Machine-learning estimates, not calculations

At the ML-estimated r²SCAN+rVV10 level, the antifluorite Rh2P(111)/orthorhombic Hf3AlN(010) interface shows a work of separation of 4.25 J/m².
At the ML-estimated r²SCAN+rVV10 level, Pm-3m PrHg(111) on C2/c ZnSiO3(100) (remark: this method failed a lab check: work of separation) shows a work of separation of 2.48 J/m².
At the ML-estimated r²SCAN+rVV10 level, P63/mmc Ti2AlC(0001) on C2/m TaTe2(20-1) shows a work of separation of 2.27 J/m².
At the ML-estimated r²SCAN+rVV10 level, Fm-3m Ni(111) on Pmc21 AlGaN2(010) [wurtzite (10-10)] (remark: this method failed a lab check: work of separation) shows a work of separation of 2.45 J/m².
At the ML-estimated r²SCAN+rVV10 level, the cubic PbF2(111)/cubic ZnTe(111)A interface shows a work of separation of 0.69 J/m².
At the ML-estimated r²SCAN+rVV10 level, Fm-3m Co2FeAl(100) on Pbam Ru5Si3(100) shows a work of separation of 4.31 J/m².
According to ML-estimated r²SCAN+rVV10, F-43m DyNiSb(100) on P42/mnm MgF2(100) has a work of separation of 0.73 J/m².
At the ML-estimated r²SCAN+rVV10 level, the hexagonal MgB2(10-10)/hexagonal NbSi2(0001) interface shows a work of separation of 3.47 J/m².
According to ML-estimated r²SCAN+rVV10, the cubic GaSb(100)/cubic PbSe(100) interface has a work of separation of 0.71 J/m².
At the ML-estimated r²SCAN+rVV10 level, the cubic LuRh2(110)/cubic YPd3(111) interface shows a work of separation of 3.17 J/m².
At the ML-estimated r²SCAN+rVV10 level, the cubic Rb2Se(111)/tetragonal CdAs2(110) interface shows a work of separation of 0.84 J/m².
According to ML-estimated r²SCAN+rVV10, the cubic Mo3Si(100)/cubic BaTe(100) interface (remark: this method failed a lab check: work of separation) has a work of separation of 1.53 J/m².
At the ML-estimated r²SCAN+rVV10 level, the orthorhombic Cr3C2(001)/palmierite-type Sr3V2O8(01-15) interface (remark: this method failed a lab check: work of separation) shows a work of separation of 1.66 J/m².
According to ML-estimated r²SCAN+rVV10, the tetragonal W2B(001)/tetragonal NbAs(001) interface has a work of separation of 5.18 J/m².
At the ML-estimated r²SCAN+rVV10 level, I4/mmm In(110) on Fm-3m Ni(111) shows a work of separation of 2.57 J/m².
According to ML-estimated r²SCAN+rVV10, the pyrite CuS2(100)/tetragonal CuInS2(110) interface (remark: this method failed a lab check: work of separation) has a work of separation of 0.49 J/m².
According to ML-estimated r²SCAN+rVV10, R-3m PtCoO2(01-12) on Pnma NiGe(101) has a work of separation of 2.45 J/m².
At the ML-estimated r²SCAN+rVV10 level, the orthorhombic Pd7Se4(010)/orthorhombic LiC(011) interface (remark: this method failed a lab check: work of separation) shows a work of separation of 1.28 J/m².
According to ML-estimated r²SCAN+rVV10, the cubic TiC(100)/calcium ferrite-type SrIn2O4(001) interface (remark: this method failed a lab check: work of separation) has a work of separation of 1.36 J/m².
At the ML-estimated r²SCAN+rVV10 level, the tetragonal NbPd3(001)/orthorhombic Cu3Sn(001) interface shows a work of separation of 3.34 J/m².
At the ML-estimated r²SCAN+rVV10 level, the tetragonal Cu2CdGeSe4(001)/cubic Cu3NbSe4(100) interface shows a work of separation of 0.73 J/m².
According to ML-estimated r²SCAN+rVV10, the tetragonal Y2BiO2(103)/orthorhombic Ta5B6(111) interface has a work of separation of 2.28 J/m².
According to ML-estimated r²SCAN+rVV10, the cubic Co2MnSi(111)/hexagonal SrPd5(10-10) interface has a work of separation of 3.9 J/m².
According to ML-estimated r²SCAN+rVV10, the B2 TbZn(111)/rhombohedral CaCO3(0001) interface (remark: this method failed a lab check: work of separation) has a work of separation of 1.45 J/m².